Estimates for ideal, clean interfaces

formula & method & remark & interfacial work of separation [J m-2] \\
\hline
Mg(0001) on O-ended PtCoO2(0001) (delafossite structure) & ML-r2SCAN+rVV10 & this method has passed no lab check, and failed one on pairs that react & 4.54 \\
tetragonal CuAu (001) on cubic ScSe (100) & ML-r2SCAN+rVV10 & - & 1.57 \\
cubic YRh2 (100) on cubic LaCd (100) & ML-r2SCAN+rVV10 & - & 3.53 \\
orthorhombic WTe2 (001) on hexagonal Os (0001) & ML-r2SCAN+rVV10 & - & 1.57 \\
hexagonal Y5Ge3 (10-10) on hexagonal Zr (0001) & ML-r2SCAN+rVV10 & - & 2.92 \\
cubic NdN (100) on tetragonal CuGaS2 (103) & ML-r2SCAN+rVV10 & - & 1.04 \\
tetragonal TaO2 (110) on cubic YPt2 (111) & ML-r2SCAN+rVV10 & - & 2.61 \\
cubic PrPt2 (100) on cubic LiF (100) & ML-r2SCAN+rVV10 & this method failed a lab check: work of separation & 0.62 \\
P4/mbm Nb3B2(110) on Pnma SrCaSi(100) & ML-r2SCAN+rVV10 & this method failed a lab check: work of separation & 2.06 \\
tetragonal TiAl (110) on hexagonal MnAs (10-10) & ML-r2SCAN+rVV10 & - & 2.24 \\
BaF2 (111)/Ca (001) interface & ML-r2SCAN+rVV10 & this method failed a lab check: a work of adhesion's change between two substrates & 0.67 \\
P-3m1 Ta2C(01-11) on Immm Rb2PtS2(011) & ML-r2SCAN+rVV10 & this method failed a lab check: work of separation & 0.91 \\
cubic C (100) on tetragonal NdSF (001) & ML-r2SCAN+rVV10 & - & 1.61 \\
Pm-3m MgAg(110) on Fm-3m ZrC(100) & ML-r2SCAN+rVV10 & - & 1.61 \\
hexagonal Ti2GaN (0001) on orthorhombic HfGe2 (010) & ML-r2SCAN+rVV10 & - & 4.64 \\
trigonal Ag2F (10-10) on cubic Ti3AlC (110) & ML-r2SCAN+rVV10 & - & 4.08 \\
cubic ZrB12 (100) on cubic Ag (111) & ML-r2SCAN+rVV10 & - & 1.93 \\
monoclinic SrBiO3 (011) on rhombohedral Ba2BiSbO6 (0001) & ML-r2SCAN+rVV10 & - & 1.7 \\
tetragonal HfO2 (101) on rhombohedral RbErS2 (0001) & ML-r2SCAN+rVV10 & - & 0.27 \\
hexagonal Ti (0001) on rhombohedral AlF3 (01-12) & ML-r2SCAN+rVV10 & this method failed a lab check: work of separation & 1.29 \\
Fd-3m Si(111) on R-3m KLaS2(10-11) & ML-r2SCAN+rVV10 & - & 1.19 \\
tetragonal LaSF (001) on tetragonal CdSiAs2 (110) & ML-r2SCAN+rVV10 & - & 0.77 \\
R-3c LaCuO3(01-12) on F-43m ZnS(110) & ML-r2SCAN+rVV10 & this method failed a lab check: work of separation & 1.25 \\
cubic TbHg (110) on trigonal Ho2O2Se (01-11) & ML-r2SCAN+rVV10 & this method failed a lab check: work of separation & 1.68 \\
I4/mmm Pt2Si(100) on Fddd Sc2Te3(001) & ML-r2SCAN+rVV10 & this method failed a lab check: work of separation & 1.44 \\
cubic HfMo2 (110) on rhombohedral RbLaS2 (10-14) & ML-r2SCAN+rVV10 & this method failed a lab check: work of separation & 1.6 \\
cubic LaZn (100) on tetragonal TiAlN2 (001) [rock salt (100)] & ML-r2SCAN+rVV10 & - & 2.13 \\
Cmcm ZrSi(001) on F-43m CdSe(110) & ML-r2SCAN+rVV10 & this method failed a lab check: work of separation & 1.22 \\
hexagonal Hf2S (0001) on orthorhombic Y3Ge5 (001) & ML-r2SCAN+rVV10 & - & 3.48 \\
hexagonal CoSn (0001) on orthorhombic Al4CO4 (110) & ML-r2SCAN+rVV10 & this method failed a lab check: work of separation & 1.06 \\
cubic TbAs (100) on cubic Ge (110) & ML-r2SCAN+rVV10 & this method failed a lab check: work of separation & 1.08 \\
cubic SrHg (111) on cubic Pt (100) & ML-r2SCAN+rVV10 & - & 3.12 \\